Machine-learning estimates, not calculations

- CdTe in F-43m, Si_Cd bound to a nearest-neighbour Cd vacancy, q = 0, zinc-blende: surrogate r2SCAN activation energy for migration 1.72 eV
- YF3 in Pnma, As migration by the interstitial mechanism, orthorhombic, charge +1: surrogate r2SCAN migration energy 0.84 eV
- Y2O3 in Ia-3, Cd migration by the vacancy mechanism, bixbyite, on Y's site, paired with a vacancy of Y, charge -4: estimated r2SCAN hopping barrier for long-range diffusion 2.22 eV
- garnet Y3Al5O12, +3 state of the interstitial Sb atom: ML-HSE06 diffusion barrier 1.32 eV